Surrogate-model predictions

compound; theory; remark; work of separation [J/m^2]
PdSe2(001) covered by Sr3Sn2O7(100); ML-predicted r2SCAN+rVV10; -; 0.5
PdSi(111) with a CuZn(110) overlayer; ML-predicted r2SCAN+rVV10; this method has passed no lab check, and failed one on pairs that react; 2.4
P63/mmc Pt2B(0001) on I4/mmm TiAl3(112); ML-predicted r2SCAN+rVV10; -; 4.1
Au(100) covered by IrGe4(0001); ML-predicted r2SCAN+rVV10; -; 2.3